ML estimates for known or invented materials:

ML-r2SCAN meta-GGA gives Mg2Ni5As4 (Pbam) a plasma frequency of 3.11 eV.
an ML model of a dielectric-dependent hybrid+SOC predicts that β-Ga0.75Al1.25O3/β-Al1.25In0.25Ga0.5O3 grown on β-In0.25Ga1.75O3(010) (remark: this method failed a lab check) has an electron barrier from the first layer into the second of -0.49 eV.
ML-r2SCAN+rVV10 gives CsPaAs2 (R-3m) a hole mass of 1.35 m_e.
ML-r2SCAN meta-GGA predicts that Mn3Ni3As2P (10-10) (P-62m) has a work function of 4.29 eV.
ML-r2SCAN meta-GGA predicts that the AlTa/amorphous ZrO2 interface (remark: a learned potential made the glass; this method failed a lab check) has an effective work function of 3.73 eV.
ML-r2SCAN+rVV10 predicts that GaAsO3 (001) (C2/c) has a surface energy of 0.49 J/m².
ML-r2SCAN+rVV10 predicts that RbTaSBr4 (C2) has a hole mass of 2.47 m_e.
ML-r2SCAN with hybrid band edges gives the interface between amorphous P0.8Al0.2O2.3 and Ge (remark: a learned potential made the glass; this method failed a lab check) an electron barrier of 4.68 eV.
ML-r2SCAN with HSE06's shift gives a-As11Sb18S71 (remark: a learned potential made the glass; this method failed a lab check) a predicted Tauc gap of 1.88 eV.
ML-r2SCAN+rVV10 gives spinel CdSc2Se4 a shear modulus of 21.3 GPa.
ML-r2SCAN+rVV10, quasi-harmonic to first order predicts that Zn2GeO4 (Pnma) has a mean linear thermal expansion at 300 K by r2SCAN of 3.0 10⁻⁶/K.
ML-r2SCAN meta-GGA gives Nb9Pt (P-4m2) an energy of formation of -0.16 eV per atom.
an ML model of a dielectric-dependent hybrid+SOC predicts that PbSnO3/PbTiO3 grown on PbSnO3(001) (remark: this method failed a lab check) has a hole barrier from the first layer into the second of -0.46 eV.
an ML model of the study of adsorption in HSE06+D4 (starting from r2SCAN's structures) gives Ti5Al2N3 (10-11) (R-3m) an adsorption energy of H by HSE06+D4 of -1.27 eV.
ML-HSE06 hybrid DFT predicts that Ca2AlInO (P4/mmm) has a predicted band gap of 0.00 eV.
an ML model of a dielectric-dependent hybrid+SOC predicts that CaSnO3/Pb0.5Ba0.5SnO3 grown on LaScO3(001) (remark: this method failed a lab check) has an electron barrier from the first layer into the second of -0.71 eV.
ML-r2SCAN+rVV10 with HSE06 band edges gives I-42d ZnSnP2(101) on Fm-3m K2O(110) a valence offset (film less substrate) of 1.08 eV.
ML-r2SCAN+U gives Ni2InAlO5 (P21/m) (at 300 K) an isotopically pure lattice thermal conductivity of 15.4 W/(m K).
ML-r2SCAN+rVV10 predicts that an isolated Ti impurity in elemental antimony (Sb) (R-3m) has a heat of solution from its element of 0.70 eV.
ML-r2SCAN meta-GGA gives Na7RaY2B15O30 (R32) a hole mass of 4.8 m_e.
ML-r2SCAN+rVV10 gives Sc4NbSiSnSe3 (Fmm2) a bulk modulus of 90 GPa.
ML-r2SCAN+rVV10 gives Ca3Cd4AsP5 (10-10) (R-3) (from the bulk band edges) an ionization potential of 3.83 eV.
ML-r2SCAN+rVV10 predicts that the interface between CoAl(110) and Al-terminated V2AlC(0001) (211 MAX type) (remark: this method failed a lab check) has a work of separation of 3.68 J/m².
an ML model of the study of adsorption in HSE06 (starting from r2SCAN's structures) predicts that Nb7Se6 (110) (P-1) has an adsorption energy of N by HSE06 of -0.47 eV.
ML-r2SCAN+rVV10 predicts that amorphous Y6Se94 (remark: a learned potential made the glass) has a Young's modulus of 13.3 GPa.
ML-r2SCAN meta-GGA gives La2AgSbS5 (Cm) a bulk modulus of 51.6 GPa.
ML-r2SCAN meta-GGA predicts that CrMn3Ge (Cm) has a plasma frequency of 2.30 eV.
ML-r2SCAN meta-GGA gives the Cu(Te) alloy at 400 K a free energy of segregation to grain boundaries of -0.97 eV.
ML-r2SCAN meta-GGA gives a (010) slab of trinickel silicide (Ni3Si) (Pmmn) a work function of 4.73 eV.
ML-r2SCAN meta-GGA gives Tb3Co2Ge4 (P21212) (remark: 4f levels left out) a predicted band gap of 0.00 eV.
ML-r2SCAN+rVV10 predicts that the graphite–monolayer BiOBr interface has a unrelaxed work of separation of 0.26 J/m².
ML-HSE06 hybrid DFT gives Na2SI6 (P312) a predicted band gap of 1.97 eV.